Surrogate-model predictions

diamond cubic Si (Fd-3m), interstitial Fe next to interstitial Mn
functional: estimated hybrid DFT (HSE06)
binding energy (positive if they attract) (Fe_i(+1) + Mn_i(+1) → Fe_i–Mn_i(+2)): 0.24 eV

3C-SiC (F-43m, No. 216), Mn–P defect pair (Mn_i–P_C)
functional: ML-predicted hybrid DFT (HSE06)
binding energy (positive if they attract) (P_C(+1) + Mn_i(+2) → P_C–Mn_i(+3)): -0.94 eV